Surrogate-model predictions

At the ML-r2SCAN+rVV10 level, hexagonal NbN(10-10)/K2SiF6(111) (remark: this method failed a lab check: work of separation) shows a separation work of 0.31 J/m2.

According to ML-r2SCAN+rVV10, HoHg(100)/Lu2O3(100) (remark: this method failed a lab check: work of separation) has a separation work of 1.98 J/m2.